Values estimated by a neural network for known or invented materials (not simulated directly).

Zn₀.₆₂₅Mg₀.₃₇₅Te/AlAs₀.₅₆₂₅Sb₀.₄₃₇₅ interface, strained to GaSb (110) | ML-HSE06 with spin–orbit coupling (remark: this method failed a lab check) | valence-band offset (Zn₀.₆₂₅Mg₀.₃₇₅Te minus AlAs₀.₅₆₂₅Sb₀.₄₃₇₅) -0.45 eV
CaSO4 [Cmcm], Na on Ca's site | ML-r²SCAN with HSE06 band edges (remark: further charges may be stable) | (-/0) defect level above the top of the valence band 1.64 eV
amorphous Ti52Ta41Al7 oxide | ML-r²SCAN with HSE06's shift (remark: a learned potential made the glass; this method failed a lab check) | estimated optical band gap (Tauc) 4.22 eV
Ag₂HgSiS₄ [I4̄2m], at 300 K | ML-r²SCAN+rVV10 | lattice thermal conductivity without isotope scattering 0.41 W/(m·K)
Sr₆Mn₂BaF [Fm3̄m] | ML-r²SCAN+rVV10 | estimated band gap 0.00 eV
P-4m2 Si3Ge(210) [diamond structure (310)] on P21/c Ba2TiO4(001) | ML-r²SCAN+rVV10 with HSE06 band edges | valence-band offset (Si₃Ge minus Ba₂TiO₄) 3.20 eV
glassy B₂₁.₃Te₁₀.₁Hf₃.₄Al₂.₆O₆₂.₇ | ML-r²SCAN with HSE06's shift (remark: a learned potential made the glass; this method failed a lab check) | estimated optical band gap (Tauc) 4.24 eV
MoSe₂O₅ [Pn3̄m] | ML-r²SCAN | formation energy from the elements -1.08 eV atom⁻¹
YSbO₄ [P2/c] | ML-HSE06 | optical permittivity ε_opt 3.79
MgIn₂Se₃ [P3m1] | ML-r²SCAN | estimated band gap 0.72 eV
V₂SiO₅ [I4₁/amd], (0 0 1) face | ML-r²SCAN | surface energy γ 1.50 J/m2
U₆Br₃Cl₃O₂ [P4₂nm] | ML-r²SCANh | estimated band gap 0.25 eV
NbFe₃Ge₂ [P6₃/mmc] | ML-r²SCAN | estimated band gap 0.00 eV
K₂BiNbO₆ [Fm3̄m] | ML-HSE06 | estimated band gap 2.05 eV
largely disordered CaNb on amorphous HfSiO4 | ML-r²SCAN (remark: a learned potential made the glass) | rigid work of separation 3.17 J/m2
Au (110)/single-layer WSi₂N₄ contact | ML-r²SCAN+rVV10 with HSE06 band edges (remark: this method failed a lab check) | electron barrier height 1.26 eV